Output of a DFT surrogate for real and hypothetical materials

## CaAuSe (P63/mmc)
ML-r²SCAN+rVV10 results
hyperbolic bandwidth: 0.000 eV

## Ru3Sc12Ti6Zr4 (#1)
ML-DFT-r2SCAN results
hyperbolic bandwidth: 0.000 eV

## La4NiPtSe2 (P2/m)
ML-r²SCAN+rVV10 results
hyperbolic bandwidth: 0.000 eV

## In5Pd4Si (#2)
ML-DFT-r2SCAN results
hyperbolic bandwidth: 0.000 eV

## Sc6As3ClSe2 (C2/m)
ML-DFT-r2SCAN results
hyperbolic bandwidth: 0.000 eV

## Co9Hf2Ru3Y6 (#65)
ML-DFT-r2SCAN results
hyperbolic bandwidth: 0.000 eV

## CuNi2Pd3 (#123)
ML-DFT-r2SCAN results
hyperbolic bandwidth: 0.000 eV

## CoCrGa2 (#123)
ML-DFT-r2SCAN results
hyperbolic bandwidth: 0.000 eV